Estimated by a model fitted to DFT

* cuprite (Cu2O), Ta_{Cu}–Na_{Cu} center: surrogate HSE06 binding energy of the complex (isolated defects minus complex) for (Na_{Cu}–Ta_{Cu})^× from Na_{Cu}^× + Ta_{Cu}^× 0.17 eV
* corundum (Al2O3), C_{i}–La_{Al} center: estimated HSE06 binding energy of the complex (isolated defects minus complex) for (La_{Al}–C_{i})′′ from La_{Al}^× + C_{i}′′ 0.59 eV
* C in Fd-3m, Pt_{C}–In_{C} center: surrogate HSE06 binding energy of the complex (isolated defects minus complex) for Fermi level in the middle of the gap 2.44 eV
* 2H-MoS2 in P63/mmc, Ti on Mo's site next to Ti on Mo's site: ML-HSE06 binding energy of the complex (isolated defects minus complex) for (Ti_{Mo}–Ti_{Mo})′ from Ti_{Mo}′ + Ti_{Mo}^× 0.29 eV